Estimated by a model fitted to DFT

Formula & Space group & Case & Theory & Remark & Result \\
\hline
wurtzite GaN & - & -3 state of vacancy-assisted Zn on Ga sites (with V_Ga) & ML-HSE06 & - & diffusion barrier 2.28 eV \\
BN & F-43m & C at a N site paired with Re at a B site & estimated HSE06 & shallow levels aren't counted & ε(+1/0) − E_V 3.7 eV \\